Estimates from a network trained on simulations for known or invented materials:

With ML-r2SCAN+rVV10, we obtain for AlGaCdTe3S (P1) a mean electron effective mass of 0.3 m_e.
With ML-r2SCAN, we obtain for Rb2Be(SeO4)2·2H2O (P21/c) a mean electron effective mass of 0.6 m_e.
With ML-r2SCAN+rVV10, we obtain for Cs2BaU2Te7 (I4/mmm) a mean electron effective mass of 5 m_e.
With ML-r2SCAN, we obtain for In16Zn7CuO32 (P-43m) a mean electron effective mass of 0.8 m_e.